Formula & Symmetry & Case & Method & Remark & Result \\
\hline
BP(001)–Nb5Si3 interface & - & - & ML-r2SCAN with HSE06 band edges & this method failed a lab check & electron Schottky barrier 1.11 eV \\
La0.5Bi0.5ScO3/LaSc0.75Lu0.25O3, (001) orientation, at the in-plane lattice constant of PbZr0.25Sn0.75O3 & - & - & an ML model of a dielectric-dependent hybrid+SOC & this method failed a lab check & conduction band offset (LaSc0.75Lu0.25O3 relative to La0.5Bi0.5ScO3) 1.80 eV \\
antimony in tantalum at 600 K & - & - & ML-r²SCAN & - & free energy of grain boundary segregation -0.72 eV \\
BS & R-3m, rhombohedral & N(S) & ML-r2SCAN+rVV10 with HSE06 band edges & further charges may be stable & acceptor level (0/−1) above E_v 0.73 eV \\
crystalline Ta3Al on amorphous ZrO2 & - & - & ML-r²SCAN & a learned potential made the glass; this method failed a lab check & effective work function of the metal on the dielectric 3.70 eV \\
lithium in gold at 700 K & - & - & ML-r²SCAN & - & free energy of grain boundary segregation -0.08 eV \\
Al6Ge5 & R-3c, rhombohedral & Pt(Ge), at the defect's most favorable μ limit & ML-r2SCAN with HSE06 band edges & further charges may be stable & defect formation energy at mid-gap 1.93 eV \\
Nb5Pd & Cmmm, orthorhombic & - & ML-r²SCAN & - & bulk elastic modulus 186 GPa \\
Ca2Th5Sn3Te5 & I4/mmm, tetragonal & - & ML-PBEsol+SOC & - & electron-phonon resistivity at 300 K 37.7 micro-ohm cm \\
CeMgZr3N6 & R3m, rhombohedral & V(N) & ML-DD-RSH-CAM & further charges may be stable & donor level (+1/0) above E_v 1.87 eV \\
TbCo2Re2 & I4/mmm & - & ML-r²SCAN & - & electron-phonon resistivity at 300 K 38.1 micro-ohm cm \\
PbSnO3/SrZr0.25Ti0.75O3, (001) orientation, at the in-plane lattice constant of PbZr0.25Ti0.75O3 & - & - & an ML model of a dielectric-dependent hybrid+SOC & this method failed a lab check & valence band offset (PbSnO3 relative to SrZr0.25Ti0.75O3) 0.54 eV \\